{"compound": "Sn5P12Se5", "space_group": "P21", "method": "ML-r²SCAN+rVV10", "enthalpy of formation [eV per atom]": -0.14}